Estimated by a model fitted to DFT

{"formula": "YRh₂(100)/Cu₃Al(001) interface", "xc": "estimated r²SCAN+rVV10", "W_sep [J/m2]": 3.2}
{"formula": "I4/mmm NbGa3(112) on R-3m NaRhO2(0001)", "xc": "estimated r²SCAN+rVV10", "remark": "this method failed a lab check: work of separation", "W_sep [J/m2]": 0.8}
{"formula": "R-3m Ti5Al2C3(0001) on R3m NiS(11-20)", "xc": "estimated r²SCAN+rVV10", "W_sep [J/m2]": 4.1}
{"formula": "P6/mmm BaAg5(10-10) on P-3m1 BaMg2P2(0001)", "xc": "estimated r²SCAN+rVV10", "remark": "this method failed a lab check: work of separation", "W_sep [J/m2]": 1.2}
{"formula": "LaS(100)/InGaSb₂(001) [zincblende (100)] interface", "xc": "estimated r²SCAN+rVV10", "remark": "this method failed a lab check: work of separation", "W_sep [J/m2]": 1.3}
{"formula": "β-W(100)/Mo₃Al₂C(100) interface", "xc": "estimated r²SCAN+rVV10", "W_sep [J/m2]": 5.6}
{"formula": "interface between Pt(111) and Ca-terminated orthorhombic perovskite-type CaSnO₃(010)", "xc": "estimated r²SCAN+rVV10", "remark": "this method failed a lab check: a work of adhesion's change between two substrates", "W_sep [J/m2]": 1.2}
{"formula": "Mg(10-11)/CoAl(110) interface", "xc": "estimated r²SCAN+rVV10", "W_sep [J/m2]": 2.4}
{"formula": "Rh(110)/Bi₂Te₂Se(0001) interface", "xc": "estimated r²SCAN+rVV10", "remark": "this method failed a lab check: work of separation", "W_sep [J/m2]": 1.9}
{"formula": "PdS(110)/MgSe₂(110) interface", "xc": "estimated r²SCAN+rVV10", "W_sep [J/m2]": 0.7}
{"formula": "Ti₂O₃(01-12)/AlGa₃N₄(010) [wurtzite (11-20)] interface", "xc": "estimated r²SCAN+rVV10", "remark": "this method failed a lab check: work of separation", "W_sep [J/m2]": 2.8}
{"formula": "hexagonal MoTe₂(0001)/PbSe(100) interface", "xc": "estimated r²SCAN+rVV10", "W_sep [J/m2]": 0.4}
{"formula": "Fm-3m ThP(100) on R-3c InF3(11-20)", "xc": "estimated r²SCAN+rVV10", "remark": "this method failed a lab check: work of separation", "W_sep [J/m2]": 2.1}
{"formula": "Mg₃Sb₂(0001)/LaOF(101) interface", "xc": "estimated r²SCAN+rVV10", "W_sep [J/m2]": 1}
{"formula": "Na(110)/PtTe₂(0001) interface", "xc": "estimated r²SCAN+rVV10", "W_sep [J/m2]": 0.9}
{"formula": "LaCd(110)/LuIr₂(100) interface", "xc": "estimated r²SCAN+rVV10", "W_sep [J/m2]": 3.2}
{"formula": "NdS₂(100)/cubic GeTe(100) interface", "xc": "estimated r²SCAN+rVV10", "W_sep [J/m2]": 1}
{"formula": "FeAl₆(001)/Si(111) interface", "xc": "estimated r²SCAN+rVV10", "remark": "this method failed a lab check: work of separation", "W_sep [J/m2]": 2.6}
{"formula": "Ga(100)/Ta₂N(0001) interface", "xc": "estimated r²SCAN+rVV10", "W_sep [J/m2]": 3.7}
{"formula": "LaZn₅(11-21)/β-W(110) interface", "xc": "estimated r²SCAN+rVV10", "W_sep [J/m2]": 3.5}
{"formula": "Mg₂PN₃(100)/BaMoO₄(101) interface", "xc": "estimated r²SCAN+rVV10", "W_sep [J/m2]": 1.1}
{"formula": "V₃S(110)/Nb₃Te(111) interface", "xc": "estimated r²SCAN+rVV10", "W_sep [J/m2]": 3.5}
{"formula": "Ta₂O₅(100)/rhombohedral Ga₂O₃(01-12) interface", "xc": "estimated r²SCAN+rVV10", "W_sep [J/m2]": 2.8}
{"formula": "P6422 TaSi2(0001) on Pnna BiTaO4(010)", "xc": "estimated r²SCAN+rVV10", "remark": "this method failed a lab check: work of separation", "W_sep [J/m2]": 1.1}
{"formula": "Ge(111)/RbTmO₂(0001) interface", "xc": "estimated r²SCAN+rVV10", "W_sep [J/m2]": 0.4}
{"formula": "BaGeO₃(001)/BaWO₄(101) interface", "xc": "estimated r²SCAN+rVV10", "W_sep [J/m2]": 0.7}
{"formula": "TeO₂(101)/RbSmSe₂(10-14) interface", "xc": "estimated r²SCAN+rVV10", "W_sep [J/m2]": 0.7}
{"formula": "interface between Rh(111) and rock salt-type VC(110)", "xc": "estimated r²SCAN+rVV10", "remark": "this method has passed no lab check, and failed one on pairs that react", "W_sep [J/m2]": 5}
{"formula": "MgAu(100)/Sr₃As₄(110) interface", "xc": "estimated r²SCAN+rVV10", "remark": "this method failed a lab check: work of separation", "W_sep [J/m2]": 1.2}
{"formula": "trigonal SiO₂(10-11)/PbF₂(110) interface", "xc": "estimated r²SCAN+rVV10", "W_sep [J/m2]": 1.6}
{"formula": "Ta₂Se(001)/BaTe₂(112) interface", "xc": "estimated r²SCAN+rVV10", "remark": "this method failed a lab check: work of separation", "W_sep [J/m2]": 0.4}
{"formula": "Pm-3m TmTl(111) on P6/mmm ThIr5(11-21)", "xc": "estimated r²SCAN+rVV10", "W_sep [J/m2]": 3.6}